Calculated results with some random noise added

approximate HSE06 gives a Ta-on-Hf substitution neighboring an Y-on-Hf substitution in monoclinic HfO$_{2}$ a binding energy (positive if they attract) (Ta_Hf(+1) + Y_Hf(0) → Ta_Hf–Y_Hf(+1)) of 0.03 eV. approximate HSE06 predicts that a Fe-on-Ga substitution neighboring a N-on-O substitution in β-Ga$_{2}$O$_{3}$ (remark: Fe_Ga–N_O(+2) has rearranged away from the named sites; the host may rearrange around Fe_Ga–N_O(+2)) has a binding energy (positive if they attract) (Fe_Ga(0) + N_O(+2) → Fe_Ga–N_O(+2)) of -0.23 eV. approximate HSE06 gives a N-on-O substitution neighboring an Y-on-Zr substitution in baddeleyite (O$_{2}$Zr) a binding energy (positive if they attract) (N_O(+2) + Y_Zr(-1) → N_O–Y_Zr(+1)) of 0.84 eV.